ML estimates:

Formula  Space group  Method  Remark  Predicted band gap [eV]
K4NdU3O12  P2  ML-HSE  4f levels left out  3.60
LiSb11O48  P1  ML-HSE  -  2.84
monoclinic C₆H₆N₂O₄  P2, No. 3  ML-HSE  -  4.37
cubic Na₃AsSe₃  P2₁3, No. 198  ML-DD-r2SCANH with spin-orbit coupling  -  3.32
tetragonal SrLi₃Be₄SiP₃  I4/mmm, No. 139  ML-HSE  -  0.57
triclinic TlBi₂Cl₇  P1̄, No. 2  ML-HSE  -  4.13
monoclinic Rb₂Al₂SnSe₆  C2/m, No. 12  ML-HSE  -  1.83
KNa5AlAs3  P21  ML-HSE06 with spin-orbit coupling  -  1.18
Ca8Cd23ZnSe32  P-42m  ML-HSEsol  -  2.04
orthorhombic Ba₄FeZrO₈  Cmmm, No. 65  ML-HSE  -  1.89
NaPrSiO4  Pnma  ML-HSE  4f levels left out  5.94
triclinic HgFe₄(SbO₄)₄  P1, No. 1  ML-HSE  -  1.32